Output of a DFT surrogate for materials that may not exist (not simulated directly):

Crystal & Symmetry & Functional & Result \\
\hline
Rb₂HgF₈ & C2/m, no. 12 & ML-DFT-r2SCAN & electronic contribution to the dielectric constant 2.63 \\
BPS4 & I-4 & ML-DFT-r2SCAN & r2SCAN electronic dielectric constant 5.54 \\
silver titanate & P31m, no. 157 & ML-DFT-r2SCAN & r2SCAN electronic dielectric constant 6.72 \\
AgZn₂InTe₄ & I4̄, no. 82 & ML-DFT-r2SCAN & electronic contribution to the dielectric constant 8.8 \\